ML-r²SCAN+rVV10 predicts that Li2O(111) with a Sr2In2O5(100) overlayer (remark: this method failed a lab check) has an ideal work of separation of 1.36 J/m2.